Estimated by a model fitted to DFT

baddeleyite-type HfO2, first-neighbour pair formed by Al substituting for Hf and one Sr atom in place of a host Hf atom by ML-predicted HSE06 => binding energy of the complex formed via Al_Hf(-1) + Sr_Hf(0) → Al_Hf–Sr_Hf(-1) 1.77 eV
Ga2O3, Si(i) in charge state +2, β-phase by ML-estimated r2SCAN => migration barrier 1.07 eV
alpha-quartz SiO2 [P3221], single As atom replacing Si and Ag occupying one Si site on neighbouring sites by ML-HSE06 => binding energy (positive if they attract) (Fermi level at mid-gap) 2.83 eV
HfZrO4 [Pc], nearest-neighbour pair of a single Sr atom replacing Zr and La occupying one Hf site, an ordered alloy by ML-predicted HSE06 (remark: shallow levels aren't counted) => transition level above valence band (-1/-3) 1.44 eV
β-SiC, O replacing a C atom beside Ba in place of one Si atom by ML-HSE06 (remark: shallow levels aren't counted) => +2/+1 thermodynamic level (from VBM) 0.3 eV
alpha-Al2O3 [R-3c], potassium interstitial beside substitutional chlorine on the oxygen sublattice by ML-predicted HSE06 (remark: shallow levels aren't counted) => ε(+2/0) above the valence band maximum 7.02 eV
silicon, nearest-neighbor pair of Pd in place of one Si atom and Au substituting for Si by ML-estimated HSE06 (remark: shallow levels aren't counted) => transition level above valence band (-1/-2) 1.08 eV
bulk hexagonal BN, complex of H at an interstitial site and Ge at a site normally held by B at nearest-neighbour separation by ML-predicted HSE06 => neutral-state association energy 3.81 eV
TiO2, -3 state of Re_Ti with a neighbouring V_Ti, anatase by surrogate HSE06 => migration barrier 2.92 eV
monoclinic ZrO2, complex of scandium on the zirconium site and a lithium atom at an interstitial site by surrogate HSE06 => neutral-state association energy 4.96 eV
wurtzite GaN, 1NN complex of F at a site normally held by N with the Na-on-Ga substitution by ML-estimated HSE06 => binding energy (positive if they attract) (F_N(+2) + Na_Ga(-2) → F_N–Na_Ga(0)) 2.99 eV
w-AlN, Fe_Al-Mg_Al pair by ML-estimated HSE06 (remark: shallow levels aren't counted) => transition level above valence band (-1/-2) 3.98 eV